A fitted model's guesses (not simulated directly).

[ML-r²SCAN+rVV10 and r²SCAN] rhombohedral Al₃AsS₃ in R3m, #160: absolute value of the hydrostatic piezoelectric charge coefficient = 0.72 pC/N
[ML-r2SCAN meta-GGA] hexagonal CaYPd₆ in P6̄m2, #187: C12 = 101 GPa